Machine-learning estimates, not calculations

Q: What does ML-HSE06 give for Mo on Al's site next to a vacancy of N in wurtzite AlN [P63mc]?
A: The pair binding energy for E$_F$ at the CBM (positive if bound) is 2.89 eV.

Q: What does estimated HSE06 give for As on O's site next to interstitial Cl in MgO [Fm-3m]?
A: The pair binding energy for E$_F$ at the VBM (positive if bound) is -0.51 eV.